Q: What does ML-DFT (r2SCAN) give for Al₉Pd₁₅ScTi₅ (P4mm, #99)?
A: The shear modulus is 51 GPa.

Task: estimate the ML-DFT (r2SCAN) result for B₂C₂FeHf₂Ta₅ (C2, #5).
Answer: shear modulus 154 GPa

Q: What does ML-DFT (r2SCAN) give for GdLa₂O₇Sb (Imma, #74)?
A: The shear modulus is 82 GPa.

Q: What does ML-DFT (PBEsol) give for S₂Sb₃Te₂ (I4/m, #87)?
A: The shear modulus is 11.6 GPa.

Q: What does ML-DFT (r2SCAN) give for Na₃O₄Ta (I4̄3m, #217)?
A: The shear modulus is 53 GPa.

Q: What does ML-DFT (r2SCAN) give for Cu₁₈PPd₅Te₃Zn₃ (P4̄m2, #115)?
A: The shear modulus is 34.6 GPa.

Q: What does ML-DFT (r2SCAN) give for Cu₅HfTe₆ (Imm2, #44)?
A: The shear modulus is 14.1 GPa.

Q: What does ML-DFT (r2SCAN) give for Cu₃Ru (P6₃/mcm, #193)?
A: The shear modulus is 66 GPa.

Task: estimate the ML-DFT (r2SCAN) result for Co₃Mg₃Sc₂ (P3̄m1, #164).
Answer: shear modulus 37.9 GPa

Q: What does ML-DFT (r2SCAN) give for AlAu₆Mg₈ (P4̄2₁m, #113)?
A: The shear modulus is 29.4 GPa.

Task: estimate the ML-r2SCAN+rVV10 result for Bi₄Hg₃Mg₃Po₄S₈ (Pmn2₁, #31).
Answer: shear modulus 14.6 GPa

Task: estimate the ML-r2SCAN+rVV10 result for O₄SSr (P2₁/c, #14).
Answer: shear modulus 35.4 GPa